Machine-learning estimates, not calculations

diamond cubic Si (space group Fd-3m), nearest-neighbor pair of a Mn atom at an interstitial site and Zn at a Si site by ML-predicted HSE06 (remark: shallow levels aren't counted) -> ε(0/-1) − E_V 1.13 eV
germanium, nearest-neighbour pair of the In-on-Ge substitution and the Cr_i defect by ML-estimated HSE06 (remark: shallow levels aren't counted) -> +1/0 level, VBM-referenced 0.41 eV
HfZrO4 (space group Pc), complex of the Li_Hf substitutional defect and an interstitial F atom at nearest-neighbour separation, an ordered alloy by ML-HSE06 -> fixed-charge binding energy for Li_Hf(0) + F_i(0) → Li_Hf–F_i(0) 1.75 eV
CdTe (space group F-43m), interstitial Si diffusion, zinc-blende, charge +4 by ML-estimated HSE06 -> hopping barrier for long-range diffusion 1.44 eV
monoclinic HfO2, complex of Be on the Hf site and Si in place of one Hf atom by estimated HSE06 (remark: shallow levels aren't counted) -> +1/0 thermodynamic level (from VBM) 0.76 eV
SnO2, Sc_int [+3], rutile by ML-r2SCAN -> energy barrier for diffusion (excluding formation) 0.47 eV
tetragonal ZrO2, Zn_i [+2] by ML-predicted r2SCAN -> migration enthalpy 1.67 eV
bcc Ta, Ga on the Ta site paired with a Ta vacancy by ML-estimated r2SCAN -> migration barrier 0.99 eV